Surrogate-model predictions

Pnma PtSi(100) on P4/mmm FePd(001) was studied in ML-estimated r²SCAN+rVV10, where its work of separation W_sep equals 4 J/m². Within ML-estimated r²SCAN+rVV10, P6/mmm YCu5(11-21) on R-3m RbTbSe2(10-14) (remark: this method failed a lab check: work of separation) is found to have a work of separation W_sep of 1.1 J/m².